Approximate values from a learned model for possibly hypothetical materials (not calculations)

Within ML-DFT (r2SCAN), ThSc3InGaSn2 (P-3m1) is found to have a ratio of absorption cross-section to particle volume for a small sphere suspended in water at wavelengths of 700 to 1350 nm of 5.1 μm²/μm³.